| formula | space group | method | ionization energy [eV] |
|---|---|---|---|
| CsTaWO5F2 (120) surface | Pmn21, No. 31 | ML-r²SCAN+rVV10 | 6.9 |